Machine-learning estimates, not calculations

| Compound | Theory | Remark | Work of separation W_sep [J/m²] |
|---|---|---|---|
| Pm-3m TaIr3(111) on Pm-3m TmTl(111) | estimated r2SCAN+rVV10 | - | 3.48 |
| SrSn(001) [Cmcm] deposited on BiCuS2(001) [Pnma] | estimated r2SCAN+rVV10 | this method failed a lab check: work of separation | 1.05 |
| nickel arsenide (10-10) [P6_3/mmc] deposited on Ta5Ge3(110) [I4/mcm] | estimated r2SCAN+rVV10 | - | 3.23 |
| strontium titanate (100) [Pm-3m] deposited on calcium zirconate (100) [Pnma] | estimated r2SCAN+rVV10 | - | 1.53 |